Please note that all values here are machine-learned estimates of the indicated method's results, not actual calculations or measurements. Some random noise has been added.

With surrogate r²SCAN+rVV10, the relaxed work of separation for Tl(0001) bonded to rutile-structured MgF2(101) with 2.0e14 sulfur atoms per square centimetre in between (remark: this method failed a lab check: a work of adhesion's change between two substrates) is about 0.36 J/m².
The predicted relaxed separation energy per unit area for Pt3Sn(111)/rock salt-structured TiC(001) with 9.3 hydrogen atoms per square nanometre between film and substrate (remark: not checked against measurements), using surrogate DFT (r2SCAN), is 1.1 J/m².
Within the surrogate r²SCAN+rVV10 approximation, the relaxed work of separation for the Mo(110)/Fe2P-structured Pd2Si(10-11) boundary decorated with 9.4 atoms/nm² of sulfur (remark: this method has passed no lab check, and failed one on pairs that react) takes the value 0.9 J/m².
Within the surrogate r²SCAN+rVV10 approximation, the work of separation for the Nb(110)/ilmenite-structured MgTiO3(10-14) interface with 1.1e15 atoms/cm² of hydrogen (remark: this method failed a lab check: a work of adhesion's change between two substrates) takes the value 1.35 J/m².
For reference, the surrogate r²SCAN+rVV10 relaxed interfacial work of separation for the Bi(0001)/fluorite-structured NiSi2(110) stack with 13.0 nitrogen atoms per square nanometre between the layers (remark: this method has passed no lab check, and failed one on pairs that react) is 0.51 J/m².
For La(111) on B-terminated CuAl2-structured Ta2B(001) with nitrogen at 1.00 monolayer coverage between them (remark: this method has passed no lab check, and failed one on pairs that react), the separation energy per unit area (after relaxation, impurity kept on the side that minimizes the energy) expected from surrogate r²SCAN+rVV10 is 2.7 J/m².
We consider the Bi(0001)-on-V-terminated aluminium diboride-structured VB2(0001) interface carrying manganese impurities at 5.7e14 cm⁻² (remark: this method has passed no lab check, and failed one on pairs that react), for which the surrogate r²SCAN+rVV10 relaxed work of separation is about 2.1 J/m².
The surrogate DFT (r2SCAN) value of the work of separation for Co(0001) in contact with Pt-terminated delafossite-structured PtCoO2(0001) across an interface containing 6.3 hydrogen atoms per square nanometre (remark: not checked against measurements) is 4.0 J/m².
Entry for the Ir(111)/rutile-structured RuO2(110) junction incorporating nitrogen at a dose of 1.3e15 cm^-2 (remark: not checked against measurements): surrogate DFT (r2SCAN) work of separation = 0.2 J/m².
Note that the surrogate DFT (r2SCAN) relaxed work of separation for Hf(0001) on HfO2(111) (baddeleyite type) with a sheet density of 7.5e14 nitrogen atoms per cm² trapped beneath the film (remark: not checked against measurements) is 1.9 J/m².
System: the Al3Sc(111)/B-terminated aluminium diboride-structured VB2(0001) stack with 12.1 atoms of chlorine per square nanometre between the layers (remark: this method has passed no lab check, and failed one on pairs that react); functional: surrogate r²SCAN+rVV10; work of adhesion (energy per area to part the interface into relaxed surfaces, leaving the impurity where the energy is lower): about 0.47 J/m².
For the Ta(110)/rock salt-structured HfC(001) stack with magnesium at 1 monolayer coverage between the layers (remark: not checked against measurements), the surrogate DFT (r2SCAN) relaxed work of separation (cost per unit area of detaching the film, with the impurity on the more favourable face) is 1.7 J/m².
Within the surrogate DFT (r2SCAN) approximation, the work of adhesion (energy per area to part the interface into relaxed surfaces, leaving the impurity where the energy is lower) for NiAl(110) deposited over silicon at a dose of 7.9e14 cm^-2 on rutile-structured MgF2(100) (remark: not checked against measurements) takes the value about 0.0 J/m².
Evaluating the interfacial work of separation for the interface between Pb(111) and Al-terminated 211 MAX-structured Ti2AlC(0001) containing sulfur impurities at 1.2e15 cm⁻² (remark: this method has passed no lab check, and failed one on pairs that react) with surrogate r²SCAN+rVV10 gives 0.9 J/m².
The surrogate DFT (r2SCAN) data give the work of adhesion (energy per area to part the interface into relaxed surfaces, leaving the impurity where the energy is lower) for an overlayer of Au(111) on K-terminated cubic perovskite-structured KMgF3(001) with oxygen at 0.38 monolayer coverage at the buried interface (remark: not checked against measurements) as 0.2 J/m².
The surrogate r²SCAN+rVV10 interfacial work of separation for Fe(110) bonded to bixbyite-structured Sc2O3(110) with 7.3e14 chlorine atoms per square centimetre in between (remark: this method failed a lab check: a work of adhesion's change between two substrates) is 0.57 J/m².
Checked the surrogate r²SCAN+rVV10 relaxed film-substrate work of separation for the Al(111)/FeB-structured ZrSi(210) interface with 1.1e15 atoms/cm² of titanium (remark: this method has passed no lab check, and failed one on pairs that react) and got 3.2 J/m².
